Surrogate-model predictions

| Formula | Case | Method | Complex binding energy (Mn_Hf^-1 + Y_Hf^-1 ⇌ (Mn_Hf–Y_Hf)^-2, positive means attraction) [eV] |
|---|---|---|---|
| monoclinic hafnium oxide | complex formed by a Mn dopant on a Hf site and an Y dopant on a Hf site | ML-estimated DFT-HSE06 | -0.01 |